## orthorhombic Bi1 Cu1 Rb2 [Cmcm]
ML-r²SCAN+rVV10 results
predicted band gap: 1.15 eV

## triclinic Fe1 Li4 Mo2 Nb1 O12 [P1]
ML-r²SCAN+U results
predicted band gap: 2.64 eV

## tetragonal K1 Pu1 Te4 [P4/nbm]
ML-DFT (PBEsol) results
predicted band gap: 0.00 eV

## Ca(SH)2 [P-1]
ML-r2SCAN meta-GGA results
predicted band gap: 3.77 eV

## tetragonal Ga1 La14 Te1 [P4/mmm]
ML-r2SCAN meta-GGA results
predicted band gap: 0.00 eV

## trigonal B3 Ge1 Na1 O7 [P3m1]
ML-r2SCAN meta-GGA results
predicted band gap: 4.85 eV

## BaWO4 [P21/c]
ML-r2SCAN meta-GGA results
predicted band gap: 4.15 eV

## tetragonal As5 Ti10 V1 [I422]
ML-r2SCAN meta-GGA results
predicted band gap: 0.00 eV

## monoclinic Ba1 Mn1 O7 Sb2 [P2₁/c]
ML-r²SCAN+U results
predicted band gap: 1.13 eV

## Y4RhBi [P21/m]
ML-r2SCAN meta-GGA results
predicted band gap: 0.00 eV

## LiMgInMo3O12 [P-1]
ML-r2SCAN meta-GGA results
predicted band gap: 3.91 eV

## rhombohedral Au2 Ba6 Pd1 Rh1 [R3]
ML-r2SCAN meta-GGA results
predicted band gap: 0.00 eV